ML estimates for real and hypothetical materials:

Crystal & Symmetry & Theory & Result \\
\hline
MnNiO6Sc2 & R-3, #148 & ML-r2SCAN+U shifted to the HSE06 gap & RI (long-wavelength limit) 2.33 \\
Br8Cs3K5 & R-3m, #166 & ML-r2SCAN+rVV10 & electron DOS effective mass 0.37 mₑ \\